Surrogate-model predictions

γ′-Cu3Al(100) on a cubic TiRu(110) substrate by ML-estimated r²SCAN+rVV10 -> interfacial work of separation 3.99 J/m^2
cubic MgAl2O4(110) on a cubic ZrOS(110) substrate by ML-estimated r²SCAN+rVV10 -> interfacial work of separation 1.9 J/m^2
L12 NbIr3(100) on a monoclinic ZrSe3(001) substrate by ML-estimated r²SCAN+rVV10 (remark: this method failed a lab check: work of separation) -> interfacial work of separation 2.33 J/m^2
monoclinic NbAs2(001) on a tetragonal La2O2Te(101) substrate by ML-estimated r²SCAN+rVV10 (remark: this method failed a lab check: work of separation) -> interfacial work of separation 0.86 J/m^2
cubic Na2S(110) on a tetragonal AgGaSe2(101) substrate by ML-estimated r²SCAN+rVV10 -> interfacial work of separation 0.78 J/m^2
P4/mmm FeNi(100) on Pnma LaAsTe(001) by ML-estimated r²SCAN+rVV10 (remark: this method failed a lab check: work of separation) -> interfacial work of separation 1.69 J/m^2
cubic LuS(100) on a C15 HfMo2(100) substrate by ML-estimated r²SCAN+rVV10 -> interfacial work of separation 2.86 J/m^2
I4/mmm Pt2Si(101) on I41/amd YVO4(100) by ML-estimated r²SCAN+rVV10 (remark: this method failed a lab check: work of separation) -> interfacial work of separation 0.69 J/m^2
monoclinic Ni3Sn4(001) on a rhombohedral Ba3Nb2O8(01-12) substrate by ML-estimated r²SCAN+rVV10 (remark: this method failed a lab check: work of separation) -> interfacial work of separation 0.65 J/m^2
orthorhombic CoAsS(010) on a tetragonal SrMoO4(001) substrate by ML-estimated r²SCAN+rVV10 -> interfacial work of separation 0.97 J/m^2
hexagonal Dy(10-10) on an orthorhombic CaAg(111) substrate by ML-estimated r²SCAN+rVV10 -> interfacial work of separation 1.54 J/m^2
R-3m KBiS2(10-14) on P63/mmc YSF(10-10) by ML-estimated r²SCAN+rVV10 -> interfacial work of separation 0.45 J/m^2
orthorhombic RuAs2(001) on a hexagonal CaTa4O11(11-20) substrate by ML-estimated r²SCAN+rVV10 -> interfacial work of separation 1.18 J/m^2
fcc Al(110) on an orthorhombic BeSiN2(010) substrate by ML-estimated r²SCAN+rVV10 (remark: this method failed a lab check: work of separation) -> interfacial work of separation 1.87 J/m^2
hexagonal Cr2AlC(10-10) on a hexagonal Ti(10-10) substrate by ML-estimated r²SCAN+rVV10 -> interfacial work of separation 3.67 J/m^2
trigonal NiTe2(0001) on a cubic BaMoO3(111) substrate by ML-estimated r²SCAN+rVV10 -> interfacial work of separation 1.84 J/m^2
cubic FeSi(100) on an orthorhombic GaO2H(100) substrate by ML-estimated r²SCAN+rVV10 -> interfacial work of separation 1.04 J/m^2
cubic Mo3Ge(110) on a hexagonal Zn(0001) substrate by ML-estimated r²SCAN+rVV10 -> interfacial work of separation 3.93 J/m^2
Fd-3m YIr2(100) on I-4 Cu2ZnGeTe4(001) by ML-estimated r²SCAN+rVV10 (remark: this method failed a lab check: work of separation) -> interfacial work of separation 2.4 J/m^2
tetragonal NbAs(103) on a C15 YPt2(110) substrate by ML-estimated r²SCAN+rVV10 -> interfacial work of separation 2.59 J/m^2
fcc Ni(100) on a cubic KCl(100) substrate by ML-estimated r²SCAN+rVV10 (remark: this method failed a lab check: work of separation) -> interfacial work of separation 0.44 J/m^2
orthorhombic CaAg(001) on an orthorhombic BaZnF4(110) substrate by ML-estimated r²SCAN+rVV10 (remark: this method failed a lab check: work of separation) -> interfacial work of separation 1.53 J/m^2
hexagonal Mg(0001) on a fcc Pd(110) substrate by ML-estimated r²SCAN+rVV10 -> interfacial work of separation 3.85 J/m^2
I41md TaP(101) on P4/mbm Mo3B2(201) by ML-estimated r²SCAN+rVV10 -> interfacial work of separation 3.98 J/m^2